Output of a DFT surrogate for materials that may not exist (not first-principles results).

[ML-r²SCAN and HSE06] Ca3Cd3(PS4)4 in P21/c: electronic permittivity = 4.75